monoclinic Ca$_3$NiSn$_3$ (C2/m, No. 12), (010) slab by ML-r²SCAN → WF 3.61 eV
monoclinic Rb$_2$Sr$_{12}$Rh$_2$N$_5$ (C2/m, No. 12), (101) slab by ML-r²SCAN → WF 2.44 eV